Task: estimate the ML-r²SCAN result for the (0 1 2) triclinic GaBiO3 surface (space group P-1).
Answer: γ_surf 0.63 J/m^2

Q: What does ML-r²SCAN give for the (0 1 0) monoclinic Zn2SiS4 surface (space group Pc)?
A: The γ_surf is 0.40 J/m^2.

Q: What does ML-r2SCAN+rVV10 give for the (110) surface of YZrGe2 (space group Pmn21)?
A: The γ_surf is 1.45 J/m^2.

Q: What does ML-r²SCAN give for the (11-22) hexagonal ZnAu4Sr surface (space group P-6m2)?
A: The γ_surf is 0.82 J/m^2.

Task: estimate the ML-r2SCAN+rVV10 result for the (10-17) rhombohedral ordered BiSb0.5P0.5 surface (space group R3m).
Answer: γ_surf 0.43 J/m^2

Task: estimate the ML-r²SCAN result for the (0 1 0) orthorhombic WY2O6 surface (space group Aea2).
Answer: γ_surf 0.96 J/m^2

Q: What does ML-r²SCAN give for the (2 0 1) tetragonal PdPt surface (space group P4/mmm)?
A: The γ_surf is 1.81 J/m^2.

Task: estimate the ML-r²SCAN result for the (1 1 1) tetragonal RhTa3 surface (space group P4/nmm).
Answer: γ_surf 2.72 J/m^2